Machine-learning estimates, not calculations

- film of fluorite-type NiSi₂(111) on monoclinic CoGe(100): estimated r2SCAN+rVV10 work per unit area to separate the interface into two free surfaces 2.45 J m-2